## C5H7ClNO4PZn (P21/c)
ML-r2SCAN+rVV10 results
mean electron mass: 9.9 electron masses

## C2H9ClFeN3O3S (P-1)
ML-r2SCAN+rVV10 results
mean electron mass: 25.1 electron masses

## C13H14N4O4 (P-1)
ML-r2SCAN+rVV10 results
mean electron mass: 8.5 electron masses

## CsRb2CoCl5 (Pbcn)
ML-r2SCAN+U+rVV10 results
mean electron mass: 44 electron masses

## RaCaMgSbAs (Cmc21)
ML-r2SCAN+rVV10 results
mean electron mass: 0.35 electron masses

## K2Lu2Sn2Se7O (P-1)
ML-r2SCAN+rVV10 results
mean electron mass: 0.51 electron masses

## CaAgF3 (R3c)
ML-DFT-r2SCAN results
mean electron mass: 0.60 electron masses

## Sr6MoWO12 (P4/n)
ML-r2SCAN+rVV10 results
mean electron mass: 2.09 electron masses

## C40H28N2NiO6 (P-1)
ML-r2SCAN+rVV10 results
mean electron mass: 6.7 electron masses

## Rb3Y3Se4S2 (Cmcm)
ML-DFT-r2SCAN results
mean electron mass: 0.62 electron masses

## Ge10H12Ag2N2O6S8 (P21/c)
ML-r2SCAN+rVV10 results
mean electron mass: 0.82 electron masses

## SnIn2Te4 (I-42m)
ML-r2SCAN+rVV10 results
mean electron mass: 0.28 electron masses